{"compound": "KGdZn6Ni12O32", "space_group": "Cm", "method": "ML-HSE06, on the structure from r2SCAN+U", "electronic contribution to the dielectric constant": 6.35}
{"compound": "C10H17Cl3CuN4O", "space_group": "P-1", "method": "ML-DFT-HSE06", "static dielectric constant κ": 4.31}
{"compound": "HoRu2B2", "space_group": "Fddd", "method": "ML-DFT-r2SCAN", "bare plasma frequency ω_pl [eV]": 2.91}
{"compound": "V3Sb (100)/In (101) junction", "method": "ML-r2SCAN+rVV10", "remark": "this method failed a lab check", "interfacial work of separation [J m-2]": 2.32}
{"compound": "DyRu2Si2", "space_group": "I4/mmm", "method": "ML-DFT-r2SCAN", "bare plasma frequency ω_pl [eV]": 4.77}
{"compound": "O-terminated diamond (001)–MgRh interface", "method": "ML-r2SCAN with HSE06 band edges", "remark": "this method failed a lab check", "n-type Schottky barrier height [eV]": 4.01}
{"compound": "SrNbO3 (100)/Ca3SiO (110) junction", "method": "ML-r2SCAN+rVV10", "remark": "this method failed a lab check", "interfacial work of separation [J m-2]": 1.41}
{"compound": "ScFe2Sn2 (110)", "space_group": "I4/mmm", "method": "ML-RPBE", "RPBE adsorption energy of CH3 [eV]": 0.74}
{"compound": "Ni5H", "space_group": "R-3m", "method": "ML-DFT-r2SCAN", "bulk modulus B_0 [GPa]": 214}
{"compound": "Rh(111) on TaC(110) (rock salt structure)", "method": "ML-r2SCAN+rVV10", "remark": "this method failed a lab check", "interfacial work of separation [J m-2]": 5.14}
{"compound": "CsPbZrVO6", "space_group": "R3m", "method": "ML-DFT-r2SCAN", "G-modulus [GPa]": 37.2}
{"compound": "Sc9Ga6B3Ir2Ru9", "space_group": "Pmma", "method": "ML-BEEF-vdW", "predicted energy band gap [eV]": 0.00}
{"compound": "Tl2AsInBr6", "space_group": "R3", "method": "ML-r2SCAN+rVV10", "effective hole mass [m0]": 1.06}
{"compound": "monolayer BiOCl on RuO2(110)", "method": "ML-r2SCAN+rVV10", "work of adhesion W_adh for rigid separation [J m-2]": 0.43}
{"compound": "Na2AuSb", "space_group": "Cmcm", "system": "Te on Sb's site", "method": "ML-DFT-HSE06", "remark": "further charges may be stable", "(+1/0) level relative to the valence band maximum [eV]": 0.68}
{"compound": "bilayer TaS2Cl2", "method": "ML-r2SCAN+rVV10", "remark": "this method failed a lab check", "work of adhesion [J m-2]": 0.228}
{"compound": "MgHf2Ni9 (0001)", "space_group": "R-3m", "method": "ML-DFT-r2SCAN", "E_ads(S) from r2SCAN [eV]": -2.65}
{"compound": "interface of β-Ga1.5In0.5O3 with β-Ga1.75Al0.25O3, pseudomorphic on β-Al0.75Ga1.25O3(−201)", "method": "an ML model of a dielectric-dependent hybrid + spin-orbit coupling", "remark": "this method failed a lab check", "valence band step from β-Al0.25Ga1.75O3 to β-In0.5Ga1.5O3 [eV]": 0.39}
{"compound": "amorphous titanium tantalum silicon oxide (Ti0.37Ta0.33Si0.3O2.165)", "method": "ML-DFT-r2SCAN", "remark": "a learned potential made the glass", "predicted bandgap energy with band tails included [eV]": 3.24}
{"compound": "Tb2O2Te (101) deposited on AgInS2 (101)", "method": "ML-r2SCAN+rVV10 with HSE06 band edges", "remark": "4f levels left out", "valence band step from AgInS2 to Tb2O2Te [eV]": 0.92}
{"compound": "Th(NO3)2(OH)2·2H2O", "space_group": "C2/c", "method": "ML-DFT-HSE06", "electronic contribution to the dielectric constant": 2.64}
{"compound": "amorphous hafnium zirconium aluminum strontium oxide (Hf0.38Zr0.32Al0.18Sr0.12O1.79)", "method": "ML-r2SCAN+rVV10", "remark": "a learned potential made the glass", "Young's modulus (Y) [GPa]": 127}
{"compound": "Y5Si3", "space_group": "P63/mcm", "system": "paired Si-on-Y and Y-on-Si antisites, charge: 0", "method": "ML-DFT-r2SCAN", "swap energy ΔE_swap for two nearby atoms [eV]": 5.39}
{"compound": "SrZn2Ag2Sn2", "space_group": "R-3m", "method": "ML-DFT-r2SCAN", "G-modulus [GPa]": 19.4}